Approximate values: calculated results with some random noise added.

The approximate r2SCAN result for the upper bound for the barrier height of long-range 3-D migration of V_O-mediated N_O diffusion in anatase titanium dioxide (1+ charge state) (remark: The lowest form's or the saddle's largest moves, in the smaller cell and then in HSE06, add up to over 0.8 Å, so HSE06's value is less sure) is 2.75 eV.
Property: upper bound for the barrier height of long-range 3-D migration; system: interstitial S (Sᵢ) diffusion in ordered ferroelectric Hf₀.₅Zr₀.₅O₂ (2+ charge state); approximate r2SCAN value: about 1.30 eV.
When interstitial C (Cᵢ) diffusion in ordered ferroelectric Hf₀.₅Zr₀.₅O₂ (2- charge state) is treated with approximate r2SCAN, the upper bound for the barrier height of long-range 3-D migration is 2.21 eV.
Note on interstitial Ni (Niᵢ) diffusion in rutile tin dioxide (2+ charge state, unpaired electrons: 2) (remark: By the program's test, r2SCAN's top is a crossing of two electronic states, and not a smooth saddle): upper bound for the barrier height of long-range 3-D migration with approximate r2SCAN is 2.2 eV.
The approximate r2SCAN result for the upper bound to the energy barrier for 2D migration in the (1 0 0) plane of He migration by the interstitial mechanism in Si2N2O (Cmc21, orthorhombic, charge 0) is 2.2 eV.
Method: approximate r2SCAN; property: upper bound for the barrier height of long-range 3-D migration; structure: interstitial Ta (Taᵢ) diffusion in θ-alumina (2+ charge state, unpaired electrons: 1); value: 2.87 eV.
With approximate r2SCAN, the upper bound for the barrier height of long-range 3-D migration for V_La-mediated Fe_La diffusion in hexagonal lanthanum oxide (3- charge state, unpaired electrons: 5) is 2.2 eV.
System: interstitial Cr (Crᵢ) diffusion in ordered zinc-blende In₀.₅Ga₀.₅As (1+ charge state, unpaired electrons: 5); functional: approximate r2SCAN; upper bound for the barrier height of long-range 3-D migration: about 0.88 eV.
What does approximate r2SCAN give for the upper bound for the barrier height of long-range 3-D migration of Ti migration by the interstitial mechanism in GeO2 (P42/mnm, rutile, charge +4) (remark: In r2SCAN a form with the displaced host atom further from the guest, or the host further rearranged, lies up to 0.3 eV below the lowest compact form)? about 0.8 eV.
If you need the upper bound for the barrier height of long-range 3-D migration for interstitial Mg (Mgᵢ) diffusion in monoclinic hafnium oxide (2+ charge state), approximate r2SCAN gives 2.52 eV.
System: interstitial Au (Auᵢ) diffusion in monoclinic zirconia (1- charge state) (remark: The r2SCAN search in 96 sites also met a path whose top is at only about 1.3 eV); functional: approximate r2SCAN; upper bound for the barrier height of long-range 3-D migration: 3.4 eV.
Using approximate r2SCAN, we find that the upper bound for the barrier height of long-range 3-D migration for interstitial F (Fᵢ) diffusion in rhombohedral lanthanum aluminate (1+ charge state) (remark: r2SCAN's barrier changed by +0.34 eV from the smaller supercell to the larger, so it may not be converged in the cell's size; At the highest saddle the closed shell isn't the lowest electronic state) is about 2.18 eV.
Entry for V_Hf-mediated Zr_Hf diffusion in monoclinic hafnium oxide (4- charge state): approximate r2SCAN upper bound for the barrier height of long-range 3-D migration = about 3.8 eV.
The approximate r2SCAN value of the upper bound to the energy barrier for 2D migration in the (0 1 0) plane for interstitial C (Cᵢ) diffusion in polar orthorhombic hafnium oxide (4+ charge state) is about 1.78 eV.
Modelling interstitial Fe (Feᵢ) diffusion in zircon-type hafnium silicate (3+ charge state, unpaired electrons: 5) with approximate r2SCAN, one finds that the upper bound for the barrier height of long-range 3-D migration is 1.54 eV.
Note on As migration by the interstitial mechanism in Ga2O3 (C2/m, β-phase, charge +5) (remark: r2SCAN's barrier changed by +0.31 eV from the smaller supercell to the larger, so it may not be converged in the cell's size; In r2SCAN a form with the displaced host atom further from the guest, or the host further rearranged, lies up to 0.4 eV below the lowest compact form): upper bound for the barrier height of long-range 3-D migration with approximate r2SCAN is about 2.3 eV.
For reference, the approximate r2SCAN upper bound to the energy barrier for 2D migration in the (0 1 0) plane for Na migration by the interstitial mechanism in HfZrO4 (Pc, ordered ferroelectric, charge +1) is 2.60 eV.
The upper bound for the barrier height of long-range 3-D migration obtained with approximate r2SCAN for interstitial Zr (Zrᵢ) diffusion in rhombohedral yttrium oxyfluoride (4+ charge state) (remark: In r2SCAN the search met a form with two or more host atoms on other elements' sites, 3.4 eV under the path's top; The lowest form's or the saddle's largest moves, in the smaller cell and then in HSE06, add up to over 0.8 Å, so HSE06's value is less sure) is about 5.18 eV.
